Within ML-r2SCAN+rVV10, monolayer phosphorene on Mo(110) is found to have an unrelaxed work of separation W_sep of 4.8 J m⁻².
amorphous Ge57Y30Si13 oxide was studied in an ML model of a learned potential, where its ρ equals 3.9 g/cm³.
Within an ML model of a dielectric-dependent hybrid + spin-orbit coupling, the CaGe0.25Sn0.75O3/PbSn0.75Zr0.25O3 heterojunction (substrate: SrTiO3(001)) (remark: this method failed a lab check) is found to have a valence band offset ΔEv (positive if lower in PbZr0.25Sn0.75O3) of -1.3 eV.
As2 Bi1 Mn1 O8 [Imm2] was studied in ML-DFT (r2SCAN), where its modulus of rigidity equals 38 GPa.
Within ML-DFT (r2SCAN), Ca2SnS8O28 [P21/c] is found to have a hole mass of 28 m_0.
YAg2 [P6/mmm] was studied in ML-DFT (r2SCAN) (remark: without LO-TO splitting), where its top zone-centre optical mode equals 163 cm^-1.
Within ML-HSE06 + spin-orbit coupling, GaAs0.625Sb0.375/Si0.96875Sn0.03125 on Si0.5Ge0.5(110) (remark: this method failed a lab check) is found to have a valence band offset ΔEv (positive if lower in Si0.96875Sn0.03125) of 0.8 eV.
Mn1 Na2 Te6 Tl2 [C2/m] was studied in ML-DFT (r2SCAN), where its predicted bandgap equals 0.0 eV.
ScVAl [Imma] was studied in ML-DFT (r2SCAN), where its predicted bandgap equals 0.0 eV.
Within ML-r2SCAN+rVV10 with HSE06 band edges, Cu(001) bonded to Ti-terminated orthorhombic perovskite-type CaTiO3(010) is found to have an n-type barrier height of 0.4 eV.
Within ML-DFT (r2SCAN), largely disordered LuV in contact with amorphous ZrO2, with 7 interfacial O atoms per nm² (remark: a learned potential made the glass; this method failed a lab check) is found to have an effective work function of the metal on the dielectric of 3.4 eV.
Within ML-DFT (r2SCAN), a dilute solid solution of platinum in Hf (hafnium) [P6_3/mmc] is found to have a solution enthalpy referenced to the pure solute element of -1.0 eV.
Within ML-DFT (r2SCAN), iridium in palladium at 900 K is found to have a segregation free energy at grain boundaries (ΔF_seg) of -0.1 eV.
The (11-20) surface of MnSi2CN2 [P63mc] was studied in an ML model of the study of adsorption in HSE06+D4 (starting from r2SCAN's structures), where its adsorption energy of sulfur from HSE06 with the D4 dispersion correction equals -1.5 eV.
Within ML-hybrid DFT (HSE06), Bi4 Cr4 O20 Si1 [I4_1/amd] is found to have a predicted bandgap of 3.0 eV.
Se vacancy in PtMoSe2S2 [P-6m2] was studied in ML-r2SCAN+rVV10 with HSE06 band edges (remark: further charges may be stable), where its (-/0) defect level above the top of the valence band equals 0.9 eV.